Surrogate-model predictions

1. Fd3̄m LaMg₂(100)/P3̄m1 HfS₂(0001) junction: ML-r²SCAN+rVV10 (remark: this method failed a lab check: work of separation) work of separation 1.3 J/m²
2. I4/mmm Pt₂Si(112)/Pnma Sr₂Sn(001) junction: ML-r²SCAN+rVV10 (remark: this method failed a lab check: work of separation) work of separation 2.2 J/m²